Predictions of a model fitted to DFT for real and hypothetical materials (not calculations):

With ML-r²SCAN, we obtain for the (103) surface of V2FePtN (space group P4/mmm) a WF of 4.13 eV.